amorphous Ge98Ta2 oxynitride with 16% N / an ML model of a learned potential / density 3.61 g/cm³
Ge<sub>16</sub>Si<sub>10</sub>As<sub>38</sub>S<sub>36</sub> glass / an ML model of a learned potential / density 3.33 g/cm³
amorphous Ta38La28Al22Si12 oxide / an ML model of a learned potential / density 5.93 g/cm³
amorphous Al50Y27Si23 oxide / an ML model of a learned potential / density 3.45 g/cm³
Si<sub>0.82</sub>Ta<sub>0.18</sub>O<sub>1.202</sub>N<sub>0.592</sub> glass / an ML model of a learned potential / density 3.61 g/cm³
Si<sub>0.34</sub>Y<sub>0.33</sub>La<sub>0.29</sub>Ti<sub>0.04</sub>O<sub>1.029</sub>N<sub>0.441</sub> glass / an ML model of a learned potential / density 4.85 g/cm³
amorphous As68Y32 oxynitride with 40% N / an ML model of a learned potential / density 4.64 g/cm³
Ge<sub>9</sub>Si<sub>22</sub>Te<sub>59</sub>S<sub>10</sub> glass / an ML model of a learned potential / density 4.28 g/cm³
Ge<sub>40</sub>Si<sub>8</sub>Te<sub>17</sub>Se<sub>35</sub> glass / an ML model of a learned potential / density 4.60 g/cm³
As<sub>58</sub>S<sub>42</sub> glass / an ML model of a learned potential / density 3.42 g/cm³
Si<sub>0.78</sub>Al<sub>0.13</sub>Ti<sub>0.09</sub>O<sub>1.029</sub>N<sub>0.604</sub> glass / an ML model of a learned potential / density 2.71 g/cm³
Si<sub>0.63</sub>Sr<sub>0.22</sub>Ta<sub>0.15</sub>O<sub>1.491</sub>N<sub>0.243</sub> glass / an ML model of a learned potential / density 3.78 g/cm³